Q: What does ML-r2SCAN+U give for ScBiSeO6 (space group P4_2nm)?
A: The effective mass of electrons in the (001) plane is 1.02 m_e.

Task: estimate the ML-r²SCAN result for MnYC2 (space group Pnma).
Answer: solar energy absorption of an opaque layer 52.6 %

Task: estimate the ML-r2SCAN+rVV10 shifted to the HSE06 gap result for YO2H2I (space group P2_1/m).
Answer: α_dir(589 nm) 0.0 per μm

Q: What does ML-r²SCAN give for Sm4O4Se3 (space group Amm2)?
A: The Fröhlich α (electrons) is 1.25.

Task: estimate the ML-r2SCAN+rVV10 result for Tb2Te3 (space group P-1).
Answer: Poisson's ratio (μ) 0.249

Q: What does ML-r2SCAN+rVV10 give for Ca4YAsS4 (space group Immm) (at 300 K)?
A: The % of heat-carrying phonon scattering from 4ph processes is 8.5.

Task: estimate the ML-r²SCAN result for Co4Zn3SrLa2 (space group P-4m2).
Answer: ε1 at 633 nm -3.2

Task: estimate the ML-r²SCAN result for PdSb2 (space group Pnnm).
Answer: specific heat capacity at constant volume cV (T = 298 K) 0.208 kJ/(kg K)